Values estimated by a neural network

## (010) Ge3N3OS surface [Pmn2_1]
ML-r²SCAN+rVV10 results
surface formation energy: 0.6 J/m²

## a-ZnO–SiO2–GeO2–Ta2O5 (64.6 mol% ZnO, 16.9 mol% SiO2, 12.7 mol% GeO2, 5.8 mol% Ta2O5)
ML-DFT-r2SCAN results
remark: a learned potential made the glass
zero-frequency dielectric constant: 11